- SrxCa1−xSnO3 (x = 0.5)/KNbO3 heterojunction, coherently strained to (001)-oriented SrTiO3: an ML model of a dielectric-dependent hybrid with spin–orbit coupling (remark: this method failed a lab check) valence band discontinuity ΔEv (positive if higher in Sr0.5Ca0.5SnO3) -0.6 eV
- K2NaMg2H7 in I4/mmm: ML-r2SCAN+rVV10 predicted band gap Eg 3.9 eV
- hexagonal TaB2(10-11)/SiC(110) [F-43m] contact: ML-r2SCAN+rVV10 with HSE06 band edges (remark: this method failed a lab check) ΦBn 0.5 eV
- Zr3Au/Ge(111) interface: ML-DFT-r2SCAN interfacial energy -0.7 J/m²
- gallium in R-3m, no. 166, selenium dissolved at low concentration: ML-r2SCAN+rVV10 solution energy relative to the elemental solute 0.5 eV
- cubic Ge(100) covered by rhombohedral Ga2O3(0001), fit 2: ML-r2SCAN+rVV10 with HSE06 band edges valence band discontinuity ΔEv (positive if higher in Ga2O3) -3.8 eV
- hafnium tantalum silicide (Hf2TaSi2) in P4/mbm, no. 127: ML-DFT-r2SCAN intrinsic resistivity at 300 K 16 μΩ-cm
- intermetallic SrZr6Zn3Ga3 in Ima2, no. 46: ML-DFT-r2SCAN shear modulus of elasticity 44 GPa
- a-Ge0.27Sb0.3Te0.43: an ML model of a learned potential density ρ 5.8 g cm⁻³
- silver aluminium sulfide in R3m, no. 160, at 300 kelvin: ML-DFT-r2SCAN κL (isotopically pure) 2.3 W/m·K
- intermetallic TiTaNb4 in C2/m, no. 12: ML-r2SCAN+rVV10 predicted band gap Eg 0.0 eV
- C6H10S in C2/c: ML-r2SCAN+rVV10 conduction-band effective mass 2.5 mₑ
- a-Al2O3/crystalline Ir3TiN4 interface: ML-DFT-r2SCAN (remark: a learned potential made the glass; this method failed a lab check) effective gate work function φm,eff 4.9 eV
- cesium thallium aluminum fluoride (CsTl2AlF6) in Fm-3m, no. 225, (100) surface: ML-DFT-r2SCAN ionization energy 6.5 eV
- amorphous As56K28P16 oxide: ML-r2SCAN+rVV10 (remark: a learned potential made the glass) density ρ 3.4 g cm⁻³
- YFeAs2O8 in I-4m2, no. 119, Fe–Y exchange defect, charge: 0: ML-r2SCAN+U energy required to interchange two atoms on nearby lattice sites 1.4 eV
- (001) C7H12N2O2 surface in P-1, no. 2, from the bulk band edges: ML-DFT-r2SCAN ionization energy 5.6 eV
- C20H15NO in P-1: ML-DFT-HSE06 predicted band gap Eg 3.2 eV
- orthorhombic CaAg(111)/tetragonal Ga2AsP(100) [zincblende (110)] contact: ML-r2SCAN+rVV10 with HSE06 band edges (remark: this method failed a lab check) ΦBn 1.1 eV
- cadmium iridium oxide (Cd3IrO6) in R3, no. 146, (01-12) surface: ML-DFT-r2SCAN γ_surf 1.0 J/m²
- a-Nb0.77Ti0.07H0.16 (density 2.097 g/cm³): ML-DFT-r2SCAN (remark: a learned potential made the glass) static dielectric constant ε0 17
- Ba2Y2O5 in C2/m, Nb on Y's site: ML-r2SCAN with HSE06 band edges (remark: further charges may be stable) transition level ε(1+/0) measured from the VBM 3.9 eV
- (100) C10H16ClN surface in P2_1, no. 4, from the bulk band edges: ML-DFT-HSE06 ionization energy 6.1 eV
- Y2Sc2Mo2P2Se4O13 in Pnma: ML-DFT-r2SCAN (remark: without LO-TO splitting) highest phonon wavenumber at q = 0 (without LO–TO splitting) 1058 cm-1